Estimated by a model fitted to DFT

crystal, space group, system, functional, result
bixbyite In2O3, -, Se_O–Si_O center, surrogate hybrid DFT (HSE06), binding energy Eb (positive if bound) for Fermi level at the host's own trapped hole's level -3.93 eV
monoclinic HfO2, P2_1/c, V_O–Na_i center, estimated hybrid DFT (HSE06), binding energy Eb (positive if bound) for neutral pair from neutral constituents 1.35 eV
4H-SiC, -, In_C–Co_i center, ML-hybrid DFT (HSE06), binding energy Eb (positive if bound) for neutral pair from neutral constituents 2.04 eV
wurtzite GaN, P63mc, Hf on Ga's site next to interstitial Na, ML-estimated hybrid DFT (HSE06), binding energy Eb (positive if bound) for Fermi energy at the conduction band edge -0.38 eV